Estimates, from a fitted model

For each compound: ML-estimated band gap energy [electronvolts]; ML-estimated thermal conductivity k [W/(cm K)]
Sn₃MoO₆ = 2.30 0.0286
Eu₀.₈Ba₀.₂O = 1.20 0.0184
BaYCuS₃ = 2.41 0.0141
Li₂CoIn₀.₀₉Sn₂.₉₁S₈ = 1.34 0.0111
In₀.₂Ga₀.₈Sb = 0.54 0.083
Al₀.₃Ge₀.₇Te = 0.85 0.0142
Br₂Nd₂O₁₁Se = 4.57 0.0132
SrSbO2I (I4/mmm) = 3.22 0.0124
AgRhS2 = 1.09 0.0294
K3Ga3Si7Se20 = 2.79 0.0084
RbH₂(BrO₃)₃ = 5.15 0.0100
KTbTe₄ = 0.92 0.0107
La₁.₄₂Si₀.₅₈O₂.₂₈Br₀.₆₆ = 4.78 0.0238
CsAu(BrO₃)₄ (P1) = 2.81 0.0118
SnTe₂S₅.₅₂Se₀.₄₈ = 1.61 0.0080
TlIn2AgTe4 = 0.68 0.00426